Output of a DFT surrogate for real and hypothetical materials.

Q: What does ML-r2SCAN give for an amorphous SiO₂/HfO₂ gate stack with 3.6×10¹⁴ cations/cm² in its ThO_x dipole layer (remark: a learned potential made the glass; this method failed a lab check; the HfO2 is largely crystalline)?
A: The V_t shift is -0.41 V.

Task: estimate the ML-r²SCAN with HSE06 band edges result for Pd₂Ga/AlGaN₂ (101̄0) (remark: this method failed a lab check).
Answer: n-type Schottky barrier height 2.2 eV